Machine-learning estimates, not calculations

estimated r2SCAN run on SiC (P63mc), La migration by the vacancy mechanism, 4H, on Si's site, paired with a vacancy of Si, charge +3 finished: migration barrier = 5.19 eV